{"formula": "amorphous Mo64Hf36 oxide", "xc": "ML-r²SCAN with HSE06's shift", "remark": "a learned potential made the glass; this method failed a lab check", "estimated Tauc bandgap Eg [eV]": 4.04}
{"formula": "a-Ti79Ge8Sb13 (at.%)", "xc": "ML-r²SCAN with HSE06's shift", "remark": "a learned potential made the glass; this method failed a lab check", "estimated Tauc bandgap Eg [eV]": 2.76}
{"formula": "non-crystalline (La2O3)0.61(TiO2)0.305(Ta2O5)0.085", "xc": "ML-r²SCAN with HSE06's shift", "remark": "a learned potential made the glass; this method failed a lab check", "estimated Tauc bandgap Eg [eV]": 4.74}
{"formula": "non-crystalline Ta31Ca10Ge41Se18 (at.%)", "xc": "ML-r²SCAN with HSE06's shift", "remark": "a learned potential made the glass; this method failed a lab check", "estimated Tauc bandgap Eg [eV]": 1.97}